Values estimated by a neural network for known or invented materials (not calculations).

formula; space group; case; theory; remark; transition level ε(0/-1) measured from the VBM [eV]
CdGa4Sb4Se; R3m; Mg on Ga's site; ML-HSE; further charges may be stable; 0.02